Machine-learning estimates, not calculations

{"formula": "Ibam SiSe2(100) on P4_2/mnm SnO2(101)", "xc": "surrogate r²SCAN+rVV10", "work per unit area to separate the interface into two free surfaces [J/m2]": 0.29}
{"formula": "I4/mmm In(110) on C2/c BiVO4(11-1)", "xc": "surrogate r²SCAN+rVV10", "remark": "this method failed a lab check: work of separation", "work per unit area to separate the interface into two free surfaces [J/m2]": 0.61}
{"formula": "I4/mmm Pt2Si(112) on C2/m Ga4GeO8(001)", "xc": "surrogate r²SCAN+rVV10", "remark": "this method failed a lab check: work of separation", "work per unit area to separate the interface into two free surfaces [J/m2]": 1.29}
{"formula": "P6_3/mmc Co(0001) on P6/mmm LaGa2(0001)", "xc": "surrogate r²SCAN+rVV10", "work per unit area to separate the interface into two free surfaces [J/m2]": 3.47}
{"formula": "Ca(001) on top of CaO(001)", "xc": "surrogate r²SCAN+rVV10", "remark": "this method failed a lab check: a work of adhesion's change between two substrates", "reversible work per unit area to separate the interface into two free surfaces [J/m2]": 0.53}
{"formula": "Pnma Ni3B(010) on I4/mmm WSi2(110)", "xc": "surrogate r²SCAN+rVV10", "work per unit area to separate the interface into two free surfaces [J/m2]": 5.02}
{"formula": "Zr(0001) on Nb2C(01−11) (anti-CdI2 structure)", "xc": "surrogate r²SCAN+rVV10", "remark": "this method has passed no lab check, and failed one on pairs that react", "reversible work per unit area to separate the interface into two free surfaces [J/m2]": 4.02}
{"formula": "4H SiC(0001)A on P6_3mc AlN(0001)A", "xc": "surrogate r²SCAN+rVV10", "work per unit area to separate the interface into two free surfaces [J/m2]": 4.72}
{"formula": "Ce(001) on top of HfGeO4(112)", "xc": "surrogate r²SCAN+rVV10", "remark": "this method failed a lab check: a work of adhesion's change between two substrates", "reversible work per unit area to separate the interface into two free surfaces [J/m2]": 3.07}
{"formula": "Pnma YF3(010) on Pnma LaAsTe(101)", "xc": "surrogate r²SCAN+rVV10", "work per unit area to separate the interface into two free surfaces [J/m2]": 0.67}
{"formula": "Pa-3 MgTe2(110) on P4_2/nmc HfO2(100)", "xc": "surrogate r²SCAN+rVV10", "work per unit area to separate the interface into two free surfaces [J/m2]": 0.92}
{"formula": "I4/mmm Sr2ZnN2(001) on F-43m CuBr(110)", "xc": "surrogate r²SCAN+rVV10", "work per unit area to separate the interface into two free surfaces [J/m2]": 0.88}
{"formula": "Y(0001) on top of V-ended V3Si(001)", "xc": "surrogate r²SCAN+rVV10", "remark": "this method has passed no lab check, and failed one on pairs that react", "reversible work per unit area to separate the interface into two free surfaces [J/m2]": 3.06}
{"formula": "R-3m Bi3Se4(0001) on P63/mmc Ta2GaC(0001)", "xc": "surrogate r²SCAN+rVV10", "work per unit area to separate the interface into two free surfaces [J/m2]": 3.08}
{"formula": "Pmn21 Cu2CdSiSe4(110) on P63/mmc MnTe(10-10)", "xc": "surrogate r²SCAN+rVV10", "work per unit area to separate the interface into two free surfaces [J/m2]": 0.3}
{"formula": "R-3m Ca2PI(10-14) on Pnma ThS2(100)", "xc": "surrogate r²SCAN+rVV10", "work per unit area to separate the interface into two free surfaces [J/m2]": 0.55}
{"formula": "Cr(110) on Ti2N(101) (anti-rutile structure)", "xc": "surrogate r²SCAN+rVV10", "remark": "this method has passed no lab check, and failed one on pairs that react", "reversible work per unit area to separate the interface into two free surfaces [J/m2]": 3.13}
{"formula": "Pm-3m Ti3AlC(100) on Pm-3m TbZn(110)", "xc": "surrogate r²SCAN+rVV10", "work per unit area to separate the interface into two free surfaces [J/m2]": 2.8}
{"formula": "P4_2/mnm MoO2(001) on R-3m NaTlO2(10-14)", "xc": "surrogate r²SCAN+rVV10", "remark": "this method failed a lab check: work of separation", "work per unit area to separate the interface into two free surfaces [J/m2]": 2.49}
{"formula": "Hf(0001) on B-ended TaB2(0001) (aluminium diboride structure)", "xc": "surrogate r²SCAN+rVV10", "remark": "this method has passed no lab check, and failed one on pairs that react", "reversible work per unit area to separate the interface into two free surfaces [J/m2]": 6.7}
{"formula": "Fm-3m Au(111) on Pmc2_1 AlInN2(100) [wurtzite (11-20)]", "xc": "surrogate r²SCAN+rVV10", "remark": "this method failed a lab check: work of separation", "work per unit area to separate the interface into two free surfaces [J/m2]": 1.64}
{"formula": "Fddd TiSi2(001) on F-43m NiMnSb(111)", "xc": "surrogate r²SCAN+rVV10", "work per unit area to separate the interface into two free surfaces [J/m2]": 3.01}
{"formula": "Pm-3n Mo3Ga(100) on Pnma MoGe2(101)", "xc": "surrogate r²SCAN+rVV10", "work per unit area to separate the interface into two free surfaces [J/m2]": 3.92}
{"formula": "Pnma ZrGe(010) on Fd-3m Ca2Ta2O7(110)", "xc": "surrogate r²SCAN+rVV10", "remark": "this method failed a lab check: work of separation", "work per unit area to separate the interface into two free surfaces [J/m2]": 1.09}